Surrogate-model predictions

The (C_O + Zn_Al) complex in theta-alumina was studied in ML-predicted HSE06, where its binding energy (positive if they attract) (C_O(-1) + Zn_Al(-1) → C_O–Zn_Al(-2)) equals -0.62 eV.
Within estimated HSE06, the (Ta_Ga + Zn_Ga) complex in beta-gallium oxide is found to have a binding energy (positive if they attract) (Fermi level at mid-gap) of 1.03 eV.
Al on Hf's site next to As on O's site in monoclinic HfO2 [P21/c] was studied in ML-estimated HSE06, where its binding energy (positive if they attract) (Al_Hf(-1) + As_O(+5) → Al_Hf–As_O(+4)) equals 3.75 eV.
Within ML-HSE06, interstitial Cl next to interstitial Ni in diamond cubic Si [Fd-3m] is found to have a binding energy (positive if they attract) (Fermi level at mid-gap) of 0.27 eV.
Within ML-estimated HSE06, the (B_Ga + Fe_i) complex in gallium arsenide (GaAs) is found to have a binding energy (positive if they attract) (between neutral defects) of 0.12 eV.
Within estimated HSE06, the (Ge_In + Li_i) complex in bixbyite indium oxide [Ia-3, #206] is found to have a binding energy (positive if they attract) (Fermi level at the host's own trapped hole's level) of -0.17 eV.
Within ML-estimated HSE06, the (Cl_N + In_Ga) complex in gallium nitride (GaN) is found to have a binding energy (positive if they attract) (Fermi level at mid-gap) of -0.05 eV.
Within estimated HSE06, the (Cl_O + Te_O) complex in monoclinic zirconia [P2_1/c, #14] (remark: shallow levels aren't counted) is found to have a transition level above valence band (0/-1) of 4.84 eV.
The (Ge_Si + Li_Si) complex in beta-silicon nitride was studied in ML-HSE06, where its binding energy (positive if they attract) (Ge_Si(0) + Li_Si(-2) → Ge_Si–Li_Si(-2)) equals 0.05 eV.
C on O's site next to Mn on Ge's site in rutile GeO2 [P42/mnm] was studied in ML-estimated HSE06, where its binding energy (positive if they attract) (between neutral defects) equals 0.81 eV.
The (Ga_O + Zr_Si) complex in low quartz (silica) was studied in estimated HSE06, where its binding energy (positive if they attract) (between neutral defects) equals 0.75 eV.
Zn-vacancy-assisted migration of Zn-site Sn in zinc telluride (ZnTe) (doubly negative) was studied in ML-HSE06, where its migration barrier equals 1.6 eV.
C-vacancy-assisted migration of C-site Cu in 3C-silicon carbide (singly positive) was studied in estimated r2SCAN, where its migration barrier equals 4.72 eV.
The (In_B + Si_B) complex in c-boron arsenide was studied in ML-HSE06, where its binding energy (positive if they attract) (In_B(0) + Si_B(+1) → In_B–Si_B(+1)) equals -0.1 eV.
Within ML-HSE06, the (Ge_Ga + Vac_In) complex in CuAu-I ordered In0.5Ga0.5As (an ordered alloy) is found to have a binding energy (positive if they attract) (Ge_Ga(+1) + v_In(-2) + e⁻ → Ge_Ga–v_In(-2)) of 0.77 eV.
Within ML-predicted HSE06, P diffusing interstitially in bixbyite yttrium oxide (singly negative) is found to have a migration barrier of 1.38 eV.
Within ML-estimated HSE06, the (C_La + Hf_La) complex in A-lanthanum oxide (remark: shallow levels aren't counted) is found to have a transition level above valence band (-5/-6) of 5.16 eV.